Machine-learning estimates for possibly hypothetical materials (not calculations)

- ScAlCO (P6_3mc, #186), B_C defect, Δμ at the growth limit of lowest defect ΔHf: ML-r²SCAN with HSE06 band edges (remark: further charges may be stable) formation energy with Fermi level at valence band top (charge -1) 2.9 eV
- TaVO5 (P2_1/c, #14), Nd_Ta defect, Δμ at the growth limit of lowest defect ΔHf: ML-r²SCAN with HSE06 band edges (remark: further charges may be stable) formation energy with Fermi level at valence band top (charge -1) 6.5 eV